Learned estimates of DFT results for real and hypothetical materials (not first-principles results):

Task: estimate the ML-r2SCAN+rVV10 result for Na6Br5 [No. 12] (remark: without LO-TO splitting).
Answer: ω_max(Γ) 190 1/cm

Task: estimate the ML-r2SCAN+rVV10 result for CaSi4Ge7Se16 [Cmce] (remark: without LO-TO splitting).
Answer: ω_max(Γ) 453 1/cm

Task: estimate the ML-DFT (r2SCAN) result for FeGe2Ru [No. 191] (remark: without LO-TO splitting).
Answer: ω_max(Γ) 290 1/cm

Task: estimate the ML-hybrid DFT (HSE06) result for HgGa2Ge2O6 [No. 162] (remark: without LO-TO splitting).
Answer: ω_max(Γ) 878 1/cm

Task: estimate the ML-DFT (r2SCAN) result for K2Rb2LiGdH8 [No. 225] (remark: without LO-TO splitting).
Answer: ω_max(Γ) 1259 1/cm

Q: What does ML-DFT (r2SCAN) give for CaSrSi [No. 62] (remark: without LO-TO splitting)?
A: The ω_max(Γ) is 243 1/cm.

Q: What does ML-DFT (r2SCAN) give for Sr3YIn18Ga12Fe6 [No. 71] (remark: without LO-TO splitting)?
A: The ω_max(Γ) is 254 1/cm.

Q: What does ML-DFT (r2SCAN) give for BaLuInO4 [No. 14] (remark: without LO-TO splitting)?
A: The ω_max(Γ) is 658 1/cm.

Task: estimate the ML-DFT (r2SCAN) result for Mg4CuO5 [No. 12] (remark: without LO-TO splitting).
Answer: ω_max(Γ) 587 1/cm

Q: What does ML-hybrid DFT (HSE06) give for NaLuO2 [No. 166] (remark: without LO-TO splitting)?
A: The ω_max(Γ) is 515 1/cm.

Task: estimate the ML-DFT (r2SCAN) result for Rb4Na2Ca6C9O27 [No. 122] (remark: without LO-TO splitting).
Answer: ω_max(Γ) 1553 1/cm

Task: estimate the ML-DFT (r2SCAN) result for Co2As [P3] (remark: without LO-TO splitting).
Answer: ω_max(Γ) 301 1/cm

Task: estimate the ML-DFT (r2SCAN) result for CrGe6B6 [No. 225] (remark: without LO-TO splitting).
Answer: ω_max(Γ) 779 1/cm

Q: What does ML-DFT (r2SCAN) give for BaB2O2(OH)4 [Cm] (remark: without LO-TO splitting)?
A: The ω_max(Γ) is 3633 1/cm.

Q: What does ML-DFT (r2SCAN) give for Be4Te3S [No. 115] (remark: without LO-TO splitting)?
A: The ω_max(Γ) is 580 1/cm.

Q: What does ML-DFT (r2SCAN) give for In(SeO3)(OH) [P-1] (remark: without LO-TO splitting)?
A: The ω_max(Γ) is 3581 1/cm.